| Compound | Space group | Method | Resistivity at 300 K [μΩ cm] |
|---|---|---|---|
| monoclinic Al$_3$Ge$_3$AsRh | Pm | ML-PBEsol | 39.8 |
| YIrP | P213 | ML-r2SCAN | 120 |
| trigonal BaYPd$_2$P$_2$ | P$\bar{3}$m1 | ML-r2SCAN | 22.4 |
| cubic BaHg | Pm$\bar{3}$m | ML-PBEsol+SOC | 39.0 |
| cubic Ca$_4$MgPb$_3$ | Im$\bar{3}$m | ML-PBEsol+SOC | 46.0 |
| Zr3VSi4C2 | Pmmm | ML-r2SCAN | 37.4 |
| YSn4N4 | Fm-3 | ML-PBEsol | 70 |
| tetragonal Pd$_4$Pt$_4$Cu | I4/mmm | ML-r2SCAN | 10.5 |
| orthorhombic La$_2$ScSi$_3$Ge$_4$ | Imm2 | ML-r2SCAN | 35.2 |
| orthorhombic BaCoGe | Cmme | ML-PBEsol | 57 |
| tetragonal Nb$_5$Pd$_4$P$_4$ | I4/m | ML-r2SCAN | 73 |
| Ti2WTa2SiGa2 | P-4m2 | ML-r2SCAN | 53 |
| tetragonal Sc$_2$CoSi$_2$ | P4/mbm | ML-r2SCAN | 43.1 |
| CrCoRuGe | F-43m | ML-PBEsol+SOC | 91 |
| orthorhombic CuNi$_4$Bi$_2$Sb | Cmcm | ML-r2SCAN | 20.5 |
| Sc3Zn2In3 | P-62m | ML-r2SCAN | 30.9 |